## a-Sb-Te-Ga-Ge (33 at.% Te, 20 at.% Ga and 7 at.% Ge, balance Sb)
ML-r2SCAN+rVV10 results
remark: a learned potential made the glass
energy of formation: -0.1 eV/atom

## AcMoPuO6 (P312)
ML-DFT (r2SCAN) results
effective mass of a hole (m*$_{h}$): 10 m_e

## SrMg3TiN4 (I41/a), Cr on Ti's site
ML-r2SCAN with HSE06 band edges results
remark: further charges may be stable
acceptor level (0/-) above E$_{v}$: 3.0 eV

## a-As-S-Ga (41 at.% S and 8 at.% Ga, balance As)
an ML model of a learned potential results
mass density ρ$_{m}$: 3.6 g/cc